Machine-learning estimates, not calculations

| formula | functional | remark | work of separation [J/m²] |
|---|---|---|---|
| TiRu(100) on a Ga₂AsP(100) [zincblende (110)] substrate | ML-predicted r2SCAN+rVV10 | this method failed a lab check: work of separation | 3.37 |
| tetragonal HfO₂(101) on a Ge₄As₂Te₇(0001) substrate | ML-predicted r2SCAN+rVV10 | - | 0.35 |